# Learned estimates of DFT results (not first-principles results)

Formula  Space group  System  Theory  Result
tetragonal As2 Ba2 Cd2 Mn1 O2  I4/mmm  at 300 K  ML-r2SCAN  isotopically pure κph 2.29 W/m-K
orthorhombic Cs8 Rb12 S15 Se10 W5  Imm2  (100) facet  ML-r2SCAN+rVV10  ionization potential 3.78 eV